The numbers that follow are not calculations or measurements: all are machine-learned estimates of what the specified method would give. Some random noise has been added.

The ML-estimated r²SCAN+rVV10 result for the relaxed adhesion energy (work per area to split the interface, minimized over which surface keeps the impurity) of a layer of Ag(111) on a substrate of LaOBr(001) with Ti at an areal density of 8.2 nm^-2 sandwiched between them (remark: this method failed a lab check: a work of adhesion's change between two substrates) is 0.7 J/m².
The pairing energy (neutral defects, energy cost of separating the pair) that ML-estimated hybrid DFT (HSE06) assigns to the Ag–Al complex (Ag<sub>Si</sub>–Al<sub>i</sub>) in Si is about 2.14 eV.
Evaluating the work of separation for an interface holding 7.7e14 Cl atoms per square centimetre between AgMg(110) and LaScO3(100) (remark: this method failed a lab check: a work of adhesion's change between two substrates) with ML-estimated r²SCAN+rVV10 gives about 0.8 J/m².
For an Au–Cu defect pair (Au_Sn–Cu_i) in α-SnO (P4/nmm), the binding energy E_b for neutral pair from neutral constituents (positive if bound) expected from ML-estimated hybrid DFT (HSE06) is about 0.8 eV.
ML-estimated DFT (r2SCAN) predicts the relaxed separation energy per unit area for HfSiO4(100) covered first with a sheet density of 7.7e14 N atoms per cm² and then with Ni(111) (remark: not checked against measurements) to be about 0.68 J/m².
Estimated segregation energy (dopant energy at the best interface site minus that inside the semiconductor) for a single C atom replacing Si at the Cd/Si(100) interface (remark: an idealized interface) (ML-estimated DFT (r2SCAN)): about -0.30 eV.
According to ML-estimated r²SCAN+rVV10, the work of separation (relaxed separated slabs minus the joined interface, per unit area, with the impurity on its preferred side) for rutile-type GeO2(101) coated with Ag(111), with Cl impurities at 6.5e14 cm⁻² at the boundary (remark: this method failed a lab check: a work of adhesion's change between two substrates) equals about 0.35 J/m².
The segregation energy (best interface site versus semiconductor bulk, negative values favour pile-up) obtained with ML-estimated DFT (r2SCAN) for the Ca/SiGe(110) heterointerface hosting substitutional N on the Si site (remark: an idealized interface) is about -1.78 eV.
We consider the Mo(110)/AlPO4(10-12) interface after the addition of 12.6 atoms/nm² of B (remark: this method failed a lab check: a work of adhesion's change between two substrates), for which the ML-estimated r²SCAN+rVV10 relaxed work of separation (impurity left on the energetically preferred surface) is about 0.9 J/m².
For the SbV cluster in elemental silicon with interstitial Na attached, ML-estimated hybrid DFT (HSE06) gives the capture energy (drop in energy on adding one neutral interstitial to the neutral cluster) as 1.80 eV.
System: the Sb–Cu complex (Sb_Cu–Cuᵢ) in cuprite (cuprous oxide); functional: ML-estimated hybrid DFT (HSE06); binding energy of the complex (energy released on pairing) for neutral pair from neutral constituents: 0.84 eV.
Applied to a substitutional Bi atom at the buried interface of RhO2-covered Si(110) (remark: an idealized interface), ML-estimated DFT (r2SCAN) gives the interface segregation energy as -2.4 eV.
